compound, symmetry, theory, spin polarisation of current [%]
Fe2Te3Se, "P-6m2, hexagonal", ML-r²SCAN+rVV10, 35
Mn2PdPt8, C2/m, ML-DFT (r2SCAN), 10
Mn2CoAl, "P4mm, tetragonal", ML-DFT (r2SCAN), 40
La2Ta6Al22Ru3W, "P2_1/m, monoclinic", ML-DFT (r2SCAN), 1
Zn3ZrRu2O9, "P6_3/mmc, hexagonal", ML-DFT (r2SCAN), -98
Co2CuSn, Fm-3m, ML-DFT (r2SCAN), 35
YFeAu4, "P-1, triclinic", ML-DFT (r2SCAN), 33
Y3Ir8B6, "P-1, triclinic", ML-DFT (r2SCAN), 8
NiRh7, "Fm-3m, cubic", ML-DFT (r2SCAN), -13
Ba4Zn3Ni5, "P-6m2, hexagonal", ML-DFT (r2SCAN), 7
Zr4ScAl3Co4Re4, Pmc21, ML-DFT (r2SCAN), 6
Cu6BeGeS8, "F-43m, cubic", ML-DFT (r2SCAN), -3
CuSnAs2Se6, "C2, monoclinic", ML-r²SCAN+rVV10, -8
VCu5Al6, Immm, ML-DFT (r2SCAN), -3
SrPdNi3, P3m1, ML-r²SCAN+rVV10, 38
Cu7Ru24Rh, "P-3, trigonal", ML-DFT (r2SCAN), 2